- Ir(111) coating on β-gallia-structured Ga₂O₃(010): ML-r2SCAN+rVV10 (remark: this method failed a lab check) work of separation 2.09 J/m²
- RuAl(110) on YAlO3(010) (orthorhombic perovskite structure): ML-r2SCAN+rVV10 (remark: this method failed a lab check) work of separation 2.22 J/m²
- Ba(110) coating on Nb₂O₅(100): ML-r2SCAN+rVV10 (remark: this method failed a lab check) work of separation 2.18 J/m²
- Al3Sc(111) on Sr-ended SrZrO3(010) (orthorhombic perovskite structure): ML-r2SCAN+rVV10 (remark: this method failed a lab check) work of separation 1.03 J/m²
- Pd(001) coating on LaGaO₃(010): ML-r2SCAN+rVV10 (remark: this method failed a lab check) work of separation 2.04 J/m²
- Pd(001) coating on TaC(110): ML-r2SCAN+rVV10 (remark: this method failed a lab check) work of separation 4.53 J/m²
- W(110) coating on AlF₃(101̄0): ML-r2SCAN+rVV10 (remark: this method failed a lab check) work of separation 0.62 J/m²
- NiAl(110) coating on Nb₂C(011̄1): ML-r2SCAN+rVV10 (remark: this method failed a lab check) work of separation 3.27 J/m²
- Cr(110) coating on BaO(001): ML-r2SCAN+rVV10 (remark: this method failed a lab check) work of separation 1.10 J/m²
- Pt(111) coating on SrMoO₄(112): ML-r2SCAN+rVV10 (remark: this method failed a lab check) work of separation 0.74 J/m²
- CoAl(110) on C(0001) (graphite structure): ML-r2SCAN+rVV10 (remark: this method failed a lab check) work of separation 0.39 J/m²
- In(101) coating on O-terminated PtCoO₂(0001): ML-r2SCAN+rVV10 (remark: this method failed a lab check) work of separation 2.60 J/m²
- Pb(111) coating on ThO₂(110): ML-r2SCAN+rVV10 (remark: this method failed a lab check) work of separation 0.62 J/m²
- Ca(111) on LaScO3(010) (orthorhombic perovskite structure): ML-r2SCAN+rVV10 (remark: this method failed a lab check) work of separation 2.08 J/m²
- Ni(001) coating on MoB(112): ML-r2SCAN+rVV10 (remark: this method failed a lab check) work of separation 4.69 J/m²
- Ti(0001) coating on Hf-terminated SrHfO₃(010): ML-r2SCAN+rVV10 (remark: this method failed a lab check) work of separation 2.24 J/m²